compound & space group & system & theory & result \\
\hline
(116)-oriented Pt$_2$RhV$_2$ surface & I4/mmm, no. 139 & - & ML-RPBE & adsorption energy of OH by RPBE -1.10 eV \\
Pd4Fe3CuAs4 & Pm & (100) surface & ML-DFT (r2SCAN) & adsorption energy of NH3 by r2SCAN -0.82 eV \\
(130)-oriented AsGaSrTe surface & Cmc2$_1$, no. 36 & - & an ML model of the study of adsorption in HSE06 (starting from r2SCAN's structures) & adsorption energy of O by HSE06 0.47 eV \\
La3Hf7Al2Zn2 & C2/m & (112) surface & ML-DFT (r2SCAN) & adsorption energy of CO by r2SCAN -3.34 eV \\
(10$\bar{1}$1)-oriented CoLuRu$_2$ surface & R$\bar{3}$m, no. 166 & - & ML-RPBE & adsorption energy of H by RPBE -0.63 eV \\
Co2InZn & Fm-3m & (110) surface & ML-RPBE & adsorption energy of N by RPBE -0.46 eV \\
(221)-oriented B$_2$InMo$_2$ surface & Pnnm, no. 58 & - & ML-BEEF-vdW, on RPBE's structures & adsorption energy of CO by BEEF-vdW -1.47 eV \\
(0001)-oriented AlSnY$_3$ surface & R$\bar{3}$m, no. 166 & - & ML-DFT (r2SCAN) & adsorption energy of O by r2SCAN -2.87 eV \\